Estimated by a model fitted to DFT

crystal; method; remark; work of separation [J/m²]
cubic Fe4N (111) grown on cubic ScAs (100); estimated r2SCAN+rVV10; -; 2.5
tetragonal Mo5Si3 (101) grown on trigonal CaMg2Sb2 (0001); estimated r2SCAN+rVV10; this method failed a lab check: work of separation; 1.7
Sc (0001)/O-terminated delafossite-structured PdCoO2 (0001) stack; estimated r2SCAN+rVV10; this method has passed no lab check, and failed one on pairs that react; 6.6
cubic V3Si (100) grown on hexagonal ScB2 (10-11); estimated r2SCAN+rVV10; -; 4.3
rhombohedral LiPb (01-12) grown on orthorhombic Zr3AlN (001); estimated r2SCAN+rVV10; -; 1.8
Fm-3m Ir(111) on Pm-3m TmIn3(110); estimated r2SCAN+rVV10; -; 3.4
tetragonal NbPd3 (112) grown on hexagonal YGa2 (0001); estimated r2SCAN+rVV10; -; 3.1
rhombohedral RbPrSe2 (0001) grown on trigonal Ho2O2Se (0001); estimated r2SCAN+rVV10; -; 0.2